Surrogate-model predictions for real and hypothetical materials:

ML-DFT-r2SCAN run on MgTi3Sn4Ge4Pd2 (space group C2/m) finished: 633 nm reflectance = 57.6 %
ML-DFT-r2SCAN run on ScNi5Ir2 (space group Immm) finished: 633 nm reflectance = 65.5 %
ML-r²SCAN+rVV10 run on ZrNb2S6 (space group Imm2) finished: 633 nm reflectance = 31.6 %
ML-DFT-r2SCAN run on NbZn2CrFe2IrPd6 (space group Pmm2) finished: 633 nm reflectance = 60.5 %